formula & symmetry & method & bulk modulus B [GPa] \\
\hline
monoclinic K4Ag2InGaAs4 & C2/m, No. 12 & ML-r2SCAN meta-GGA & 28 \\
monoclinic C8H6N3InO2 & C2/c, No. 15 & ML-r2SCAN+rVV10 & 19 \\
Ba7Ta8Br2O22 & Pm-3m & ML-r2SCAN meta-GGA & 175 \\
monoclinic Rb4NaPu3O12 & C2/m, No. 12 & ML-r2SCAN+U & 64 \\
tetragonal LiLa3Tl2S6 & P4/n, No. 85 & ML-r2SCAN+rVV10 & 48 \\
monoclinic Ca3Y2In4Ag9 & C2/m, No. 12 & ML-r2SCAN meta-GGA & 63 \\
triclinic NiV5Se10 & P-1, No. 2 & ML-r2SCAN meta-GGA & 53 \\
tetragonal NiV2S6 & I4/m, No. 87 & ML-r2SCAN+rVV10 & 45 \\